ML estimates for real and hypothetical materials (not calculations)

Q: What does ML-r2SCAN+U give for MgVO3 (P4mm)?
A: The mean electron effective mass is 3 electron masses.

Q: What does ML-HSE06 hybrid DFT give for FrMgAlF6 (Imma)?
A: The electronic permittivity is 2.1.

Q: What does ML-r2SCAN+rVV10 give for AlGaN2 (100) (Pmc21) [wurtzite (11-20)]/GeTe (110) (Fm-3m) (remark: this method failed a lab check)?
A: The work of separation is 1.0 J/m².

Q: What does ML-r2SCAN+rVV10 with HSE06 band edges give for Br on S's site in P2S7 (P21/c) (remark: further charges may be stable)?
A: The transition level above valence band (+1/0) is 1.6 eV.

Task: estimate the ML-r2SCAN meta-GGA result for SrCrSeS6 (C2).
Answer: bulk modulus 39 GPa

Q: What does ML-r2SCAN meta-GGA give for the (013) surface plane of Nb2V4Mo3 (Pnma)?
A: The work function is 4.3 eV.

Task: estimate the ML-r2SCAN+rVV10 result for KLaTeS (P-1).
Answer: mean electron effective mass 0.8 electron masses

Q: What does ML-r2SCAN and r2SCAN+rVV10 give for CaFI (P4/nmm)?
A: The static dielectric constant is 8.

Task: estimate the ML-r2SCAN meta-GGA result for CaAl2SiO6 (C2/c) (temperature: 300).
Answer: mean lattice thermal conductivity with one isotope of each element at 300 K by the Boltzmann equation in r2SCAN 4 W/(m K)

Task: estimate the ML-r2SCAN meta-GGA result for a-Ga84Zr9P7 (remark: a learned potential made the glass; the modulus is about 15% above a fully relaxed glass's).
Answer: Young's modulus 79 GPa

Q: What does ML-r2SCAN meta-GGA give for HfO2 with a Pt3Ca overlayer (remark: a learned potential made the glass; this method failed a lab check)?
A: The effective work function is 4.0 eV.

Task: estimate the ML-r2SCAN meta-GGA result for TlSc3Ge4 (P4/mmm).
Answer: plasma frequency 5.0 eV

Task: estimate the ML-r2SCAN+rVV10 result for melt-quenched amorphous 37SnO2–31GeO2–17MgO–15ZnO (mol%) (remark: a learned potential made the glass).
Answer: density 5.4 g/cm³

Task: estimate the ML-r2SCAN meta-GGA result for La2Ir5Ga4 (P21/m).
Answer: estimated band gap 0.0 eV

Q: What does ML-HSE06 hybrid DFT give for ZnMoO3F2 (P21/m)?
A: The electronic permittivity is 3.4.

Task: estimate the ML-r2SCAN+rVV10 result for ZrMn2Nb2Se11 (R3m).
Answer: bulk modulus 36 GPa